Estimated by a model fitted to DFT

formula & theory & remark & work of separation [J/m²] \\
\hline
Pnma CaZrO$_{3}$ (010)/I$\bar{4}$2d CuGaS$_{2}$ (101) junction & ML-estimated r²SCAN+rVV10 & - & 0.87 \\
Fm-3m MgO(100) on Fm-3m MgS(100) & ML-estimated r²SCAN+rVV10 & - & 0.48 \\
Fm$\bar{3}$m Pd (110)/Fm$\bar{3}$m NaF (100) junction & ML-estimated r²SCAN+rVV10 & this method failed a lab check: work of separation & 0.47 \\
Cmcm CaTi2O4(010) on Pmn21 Cu2CdSiS4(110) & ML-estimated r²SCAN+rVV10 & this method failed a lab check: work of separation & 1.4 \\
I4/mcm V$_{5}$Si$_{3}$ (100)/I4$_{1}$md TaAs (001) junction & ML-estimated r²SCAN+rVV10 & - & 5.83 \\
I4/mmm CaO2(001) on P42/mnm MgF2(100) & ML-estimated r²SCAN+rVV10 & - & 0.27 \\
P6$_{3}$/mmc Zr (10$\bar{1}$1)/Fd$\bar{3}$m TiW (110) [bcc (110)] junction & ML-estimated r²SCAN+rVV10 & - & 3.91 \\
R$\bar{3}$c AlF$_{3}$ (10$\bar{1}$4)/P$\bar{4}$3m Cu$_{3}$TaTe$_{4}$ (110) junction & ML-estimated r²SCAN+rVV10 & - & 0.62 \\
Cu (001) coating on Al-terminated Ti$_{3}$AlC$_{2}$ (0001) (312 MAX structure) & ML-estimated r²SCAN+rVV10 & this method has passed no lab check, and failed one on pairs that react & 3.37 \\
RuAl(110) on ScN(001) (rock salt structure) & ML-estimated r²SCAN+rVV10 & this method failed its lab check & 1.77 \\
P4/nmm ZrS (001)/F$\bar{4}$3m TbNiSb (110) junction & ML-estimated r²SCAN+rVV10 & this method failed a lab check: work of separation & 1.09 \\
P6$_{3}$/mmc Tm (0001)/I4$_{1}$/amd TiO$_{2}$ (101) junction & ML-estimated r²SCAN+rVV10 & this method failed a lab check: work of separation & 3.07 \\